ML-DFT (r2SCAN) predicts that Ir3Au on amorphous SiO2 (remark: a learned potential made the glass) has a unrelaxed work of separation of 0.26 J/m².